Estimates for ideal, clean interfaces

When the MgO(100)/HfSiO4(110) interface is calculated with estimated r²SCAN+rVV10, the work of separation W_sep is 0.89 J m-2.
We ran estimated r²SCAN+rVV10 on the VH2(111)/AgCl(100) interface (remark: this method failed a lab check: work of separation) and found that its work of separation W_sep is 0.71 J m-2.